Output of a DFT surrogate for materials that may not exist (not calculations):

an ML model of a dielectric-dependent hybrid+SOC run on strontium titanate/silver niobate heterostructure, (001) orientation, at the in-plane lattice constant of Sr0.5Pb0.5HfO3 (remark: this method failed a lab check) finished: CBO (AgNbO3 − SrTiO3) = -0.56 eV
ML-r2SCAN meta-GGA run on Y8Mg12As9RuRh [No. 164] finished: unscreened plasma frequency = 2.24 eV
ML-HSE06+SOC run on Cd0.125Mg0.875Se/Cd0.5Mg0.5Te on CdTe(001) (remark: this method failed a lab check) finished: VBO (Cd0.125Mg0.875Se − Cd0.5Mg0.5Te) = -0.77 eV
ML-r2SCAN+rVV10 with HSE06 band edges run on monolayer BiOBr on Au(110) (remark: this method failed a lab check) finished: n-SBH = -0.28 eV
ML-r2SCAN meta-GGA run on Mn5Sb4 [No. 87] finished: room-temperature resistivity = 65 μΩ·cm
ML-r2SCAN meta-GGA run on barium iron tantalate(110) surface [No. 225] finished: E_vac − E_VBM = 5.56 eV
ML-r2SCAN meta-GGA run on fcc elemental silver, dilute Au dopant finished: E_sol relative to the pure solute element = -0.10 eV
ML-r2SCAN+rVV10 with HSE06 band edges run on Ba2OTe [No. 129], hydrogen interstitial, optimal growth conditions for forming the defect (remark: further charges may be stable) finished: defect formation energy at mid-gap = 0.57 eV
ML-r2SCAN+rVV10 with HSE06 band edges run on F-43m ZnSe(110) on R-3m KErTe2(10-11) (remark: 4f levels left out) finished: VBO (ZnSe − KErTe2) = -1.02 eV
ML-r2SCAN+rVV10 run on Be3PtTe4 [No. 131] finished: G = 31.0 GPa
ML-r2SCAN+rVV10 run on FrY(CO3)2(10-1) surface [No. 15] finished: E_vac − E_VBM = 6.09 eV
ML-r2SCAN meta-GGA run on PtGe5Se4 [No. 166] finished: G = 24.9 GPa
an ML model of a learned potential run on amorphous La0.44Si0.33Ta0.23O1.15N0.49 finished: dens. = 5.87 g/cm^3
ML-r2SCAN meta-GGA run on Ca3WInAs5 [P63/m] finished: predicted band gap = 0.00 eV
ML-r2SCAN meta-GGA run on La2AgAlS5 [No. 36] finished: bulk elastic modulus = 68 GPa
ML-r2SCAN meta-GGA run on TiPdPb [No. 62] finished: G = 30.2 GPa
ML-r2SCAN with HSE06 band edges run on Zr2Ag on top of aluminum nitride (0001) (remark: this method failed a lab check) finished: n-SBH = 2.80 eV
ML-r2SCAN+rVV10 run on P4/mmm MnIr(110) on R-3m TlBiS2(10-14), fit 2 (remark: this method failed a lab check) finished: work per unit area to separate the interface into two free surfaces = 2.18 J/m^2
ML-r2SCAN+rVV10 run on monoclinic molybdenum ditelluride (001) grown on cubic zinc selenide (110) (remark: this method failed a lab check) finished: work per unit area to separate the interface into two free surfaces = 0.26 J/m^2
ML-r2SCAN meta-GGA run on V2Ir2Pd [No. 127] finished: room-temperature resistivity = 44.7 μΩ·cm
ML-r2SCAN meta-GGA run on TlBiRh2 [No. 221] finished: bulk elastic modulus = 139 GPa
ML-r2SCAN+rVV10 run on bilayer TiOS4 (remark: this method failed a lab check) finished: energy per unit area required to separate the layers = 0.278 J/m^2
ML-r2SCAN+rVV10 run on CsCdAl2As3 [Ama2] finished: bulk elastic modulus = 45.8 GPa
ML-r2SCAN meta-GGA run on HfCa6Sn6 [No. 191], hafnium–tin anti-site defect pair, charge: 0 finished: antisite pair formation energy (nearby sites) = 2.13 eV
ML-r2SCAN meta-GGA run on LaInO2Te [I4mm], (110) surface finished: specific surface energy = 0.69 J/m^2
ML-r2SCAN meta-GGA run on platinum [No. 225], dilute Sc dopant finished: E_sol relative to the pure solute element = -4.37 eV
ML-r2SCAN+rVV10 run on amorphous Si0.87Ta0.13O1.38N0.46 (remark: a learned potential made the glass) finished: dens. = 3.34 g/cm^3
ML-r2SCAN+rVV10 with HSE06 band edges run on Ba3InSe4Br [No. 140], fluorine substitutional on selenium (remark: further charges may be stable) finished: transition level ε(−/0) measured from the VBM = 2.01 eV
ML-r2SCAN meta-GGA run on Fe2MoO6 [P42/mnm] finished: isotopically pure average lattice thermal conductivity at 300 K (r2SCAN, BTE) = 5.1 W m-1 K-1
ML-r2SCAN meta-GGA run on Cr3In4W3N9 [P-6m2] finished: room-temperature resistivity = 30.7 μΩ·cm
ML-r2SCAN+rVV10 with HSE06 band edges run on Sr(001) on MgF2(110) (rutile structure) finished: n-SBH = 1.31 eV
ML-r2SCAN+U+rVV10 run on HgBr2Cl [No. 63] finished: E_f = -0.45 eV atom⁻¹